Every entry in this file is a machine-learned estimate of what the listed functional would return, not a calculated or measured result. Some random noise has been added.

Here the pair dissociation energy (energy needed to split the neutral pair into isolated neutral defects) for the Sr monovacancy and Ga on the Ti sublattice on neighbouring sites in SrTiO3 is given by ML-HSE06 as about -0.4 eV.
Using ML-HSE06, we find that the neutral-pair binding energy (positive when the pair is more stable than its separate neutral parts) for vanadium at a site normally held by Cd adjacent to Nb at an interstitial site in CdTe is 2.44 eV.
For a pair of adjacent defects in MoS2 (P63/mmc) comprising the Cr-on-Mo substitution and the Na_Mo substitutional defect, the complex binding energy (sum of the two neutral formation energies minus that of the neutral pair) expected from ML-HSE06 is 0.45 eV.
The ML-HSE06 binding energy (separated minus paired, all defects neutral) for the nearest-neighbour pair of a single W interstitial and the Cu interstitial in rutile GeO2 is 0.1 eV.
The table lists the ML-HSE06 binding energy (separated minus paired, all defects neutral) for one vanadium atom adsorbed on the sheet in the first coordination shell of a single B adatom in monolayer WSe2 as about 2.22 eV.
The ML-HSE06 number for the neutral binding energy (referenced to the two isolated neutral defects, positive if pairing is favoured) of cuprite Cu2O containing an extra F atom between lattice sites and an extra Sc atom between lattice sites as nearest neighbours is 2.6 eV.
In this work, the pair binding energy (neutral charge states, negative if unbound) for an extra C atom on the monolayer taken up by a vacant Mo site in monolayer MoTe2 at the ML-HSE06 level is about 0.71 eV.
With exchange and correlation described by ML-HSE06, the neutral-state binding energy for the nearest-neighbour configuration of an extra Ag atom between lattice sites and one As atom in place of a host In atom in bixbyite In2O3 is 0.9 eV.
Checked the ML-HSE06 pair binding energy (neutral charge states, negative if unbound) for the nearest-neighbour configuration of La at a site normally held by Cu and an extra F atom between lattice sites in Cu2O and got 3.0 eV.
If you need the pair binding strength (energy by which the neutral pair lies below its separate neutral constituents) for Cu on the Te sublattice adjacent to As on the Mo sublattice in monolayer MoTe2, ML-HSE06 gives 1.34 eV.
We report the ML-HSE06 pairwise binding energy for a defect pair in bulk 2H-WS2 with an interstitial Cr atom next to an extra Ag atom between lattice sites (remark: all defects neutral) as 0.8 eV.
The entry for the Fe-on-Sr substitution directly beside Ta at an interstitial site in tetragonal SrTiO3 (remark: all defects neutral) records the ML-HSE06 defect-pair binding energy as 5.00 eV.
The short answer is that the ML-HSE06 neutral-pair binding energy for the Fe-on-Al substitution paired with the Te-on-As substitution at nearest-neighbour distance in AlAs is about 0.6 eV.
For the pair dissociation energy (energy needed to split the neutral pair into isolated neutral defects) of a complex of the Zr interstitial and the S_O substitutional defect at nearest-neighbour separation in tetragonal SrTiO3, ML-HSE06 yields 0.8 eV.
The ML-HSE06 functional places the binding energy (energy released when two neutral defects form a neutral pair) for the first-neighbour pair formed by the Te_O substitutional defect and Nb on the Si sublattice in Si2N2O (Cmc21) at 0.0 eV.
Estimated pairwise binding energy for Al2O3 (R-3c) with the Hf-on-Al substitution sitting right next to interstitial Cr (remark: all defects neutral) (ML-HSE06): 1.1 eV.
For the complex binding energy (sum of the two neutral formation energies minus that of the neutral pair) for an extra Al atom between lattice sites and a single Co atom replacing Sn side by side in litharge-type SnO, the ML-HSE06 value is about 0.93 eV.
Going by ML-HSE06, the pair stabilization energy (energy saved by combining two neutral defects into a neutral complex) for the Na_Hf substitutional defect and the Sc_i defect in adjacent positions in the HfSiO4 (I41/amd) lattice should be 10.0 eV.
